Machine-learning estimates, not calculations

GaAs [F-43m], Ta(i), q = +4, zinc-blende by estimated r2SCAN -> migration barrier 1.96 eV
3C-SiC, C-site Bi with an adjacent C vacancy in charge state 0 by ML-estimated r2SCAN -> kinetic barrier to long-range diffusion 5.86 eV
wurtzite GaN, Ti_Ga substitutional defect next to Li occupying one Ga site by estimated HSE06 -> binding energy for Li_Ga(-1) + Ti_Ga(+1) → Li_Ga–Ti_Ga(0) 0.8 eV
monoclinic HfO2, Sn at a Hf site beside C substituting for Hf by ML-estimated HSE06 -> energy released by the reaction C_Hf(+3) + Sn_Hf(0) → C_Hf–Sn_Hf(+3) 0.47 eV
SiGe [F-43m], P atom at an interstitial site with charge +3, ordered zinc-blende by estimated r2SCAN -> migration barrier 1.1 eV
diamond-cubic Ge, Fe at a Ge site paired with a Be interstitial by estimated HSE06 -> charge-conserving binding energy for Fe_Ge(0) + Be_i(0) → Fe_Ge–Be_i(0) 0.57 eV
wurtzite AlN, carbon substituting for aluminum next to substitutional selenium on the nitrogen sublattice by ML-HSE06 -> complex binding energy with E_F at mid-gap 0.73 eV
α-quartz SiO2, Zn on Si's site next to interstitial H by ML-predicted HSE06 -> fixed-charge binding energy for Zn_Si(-2) + H_i(-1) → Zn_Si–H_i(-3) -1.29 eV
β-Ga2O3, Li_i defect in the first coordination shell of N at an interstitial site by ML-predicted HSE06 -> fixed-charge binding energy (q = +2) -0.11 eV
CuAu-type InGaAs2, complex of substitutional La on the In sublattice and Si substituting for In, an ordered alloy by ML-HSE06 -> binding energy (positive if they attract) (between neutral defects) 0.12 eV
fcc Au, Cu_Au-V_Au pair by ML-r2SCAN -> energy barrier for diffusion (excluding formation) 0.66 eV
zinc-blende CdTe, C on interstitial sites in charge state -1 by ML-predicted HSE06 -> diffusion barrier 0.86 eV